Rough figures, taken from calculations and perturbed at random

| crystal | symmetry | case | functional | result |
|---|---|---|---|---|
| HfO2 | Pca21 | nearest-neighbor pair of interstitial hydrogen and fluorine replacing an oxygen atom | approximate HSE06 | 0/-2 charge-state transition energy above the VBM 5.41 eV |
| 4H-SiC | - | B on the C site paired with Ga on the Si site | approximate HSE06 | energy of the 0/-1 transition above the valence band top 1.22 eV |